Surrogate-model predictions

1. wurtzite BeO, Zn substituting for Be paired with an interstitial Cu atom at nearest-neighbour distance: ML-HSE06 binding energy with the Fermi level at mid-gap 0.28 eV
2. β-Si3N4, Hf on Si's site next to interstitial Be: estimated HSE06 (remark: shallow levels aren't counted) E(0/-1) − E_VBM 4.75 eV
3. B4 ZnO, Be at a Zn site paired with a Sn atom occupying a Zn site: ML-estimated HSE06 binding energy (positive if they attract) (Be_Zn(0) + Sn_Zn(+1) + e⁻ → Be_Zn–Sn_Zn(0)) 0.2 eV
4. rutile SnO2, +4 state of Ta interstitial: ML-estimated r2SCAN rate-limiting migration barrier 1.24 eV
5. α-Al2O3, substitutional lithium on the aluminum sublattice paired with an extra, interstitial lithium atom: surrogate HSE06 binding energy (positive if they attract) (Li_Al(-2) + Li_i(+1) → Li_Al–Li_i(-1)) 1.53 eV
6. diamond cubic Si [Fd-3m], interstitial Fe next to interstitial Na: ML-estimated HSE06 (remark: shallow levels aren't counted) +2/+1 thermodynamic level (from VBM) 0.33 eV
7. wurtzite GaN, C_Ga substitution paired with interstitial Li: ML-estimated HSE06 binding energy (positive if they attract) (C_Ga(+1) + Li_i(+1) → C_Ga–Li_i(+2)) 0.32 eV
8. monoclinic ZrO2, In_Zr-F_i pair: ML-HSE06 defect-pair binding energy for In_Zr(0) + F_i(0) → In_Zr–F_i(0) 1.46 eV
9. HfSiO4 [I41/amd], complex of substitutional Fe on the Si site and Mg on the Si sublattice at nearest-neighbour separation: surrogate HSE06 energy lowering upon pairing, Fe_Si(+1) + Mg_Si(+1) → Fe_Si–Mg_Si(+2) 0.5 eV
10. zinc-blende GaAs, Be replacing a Ga atom paired with Ta on the Ga site: ML-predicted HSE06 (remark: shallow levels aren't counted) energy of the +1/0 transition below the conduction band bottom 0.5 eV
11. C [Fd-3m], defect pair of substitutional Sn and vanadium at an interstitial site: ML-estimated HSE06 binding energy (positive if they attract) (Sn_C(0) + vanadium_i(-1) → Sn_C–vanadium_i(-1)) 1.87 eV
12. h-BN, one Co atom in an interstitial position in the first coordination shell of one Zr atom in place of a host B atom: ML-estimated HSE06 binding energy (positive if they attract) (Zr_B(+1) + Co_i(+1) → Zr_B–Co_i(+2)) -0.42 eV
13. 2H-MoS2 [P63/mmc], Cl atom occupying a S site paired with substitutional Fe on the Mo sublattice: estimated HSE06 (remark: shallow levels aren't counted) thermodynamic charge transition level (+1/0) from the valence band 0.86 eV
14. hexagonal La2O3, C_La-Fe_La complex: ML-HSE06 binding energy associated with C_La(+2) + Fe_La(+1) → C_La–Fe_La(+3) 0.59 eV
15. C-type Y2O3, Si on O's site next to interstitial C: estimated HSE06 E_B (neutral) 2.94 eV
16. rhombohedral perovskite LaAlO3, Be_Al-Ca_Al pair: surrogate HSE06 binding energy (positive if they attract) (between neutral defects) 1.02 eV
17. cubic Sc2O3 [Ia-3], F at an interstitial site and substitutional Br on the O site on neighbouring sites: surrogate HSE06 (remark: shallow levels aren't counted) ε(+2/0) above the valence band maximum 1.2 eV
18. HfZrO4 [Pc], single Ca atom replacing Hf as a nearest neighbour of one Sr atom in place of a host Hf atom, an ordered alloy: ML-HSE06 binding energy (positive if they attract) (Ca_Hf(-2) + Sr_Hf(-2) → Ca_Hf–Sr_Hf(-4)) -0.62 eV
19. TaC [Fm-3m], F interstitial, rock-salt: surrogate r2SCAN diffusion barrier 1.35 eV
20. bixbyite In2O3, 1NN complex of the Zn-on-In substitution with the As_O substitutional defect: ML-predicted HSE06 pair binding energy (As_O(+1) + Zn_In(-1) → As_O–Zn_In(0)) 1.4 eV
21. 4H-SiC [P63mc], Bi_Si-V_Si complex: surrogate HSE06 binding energy (attraction positive) for Bi_Si(+1) + v_Si(-1) → Bi_Si–v_Si(0) 1.19 eV
22. zinc-blende ZnSe, C on Se's site next to interstitial K: ML-estimated HSE06 (remark: shallow levels aren't counted) position of the 0/-1 level above the VBM 0.69 eV
23. zinc-blende SiGe [F-43m], Be on Ge's site next to interstitial Li, an ordered alloy: ML-predicted HSE06 neutral complex dissociation energy 1.93 eV
24. monoclinic HfO2, Re occupying one Hf site next to an extra F atom between lattice sites: ML-predicted HSE06 binding energy associated with Re_Hf(0) + F_i(-1) → Re_Hf–F_i(-1) 0.12 eV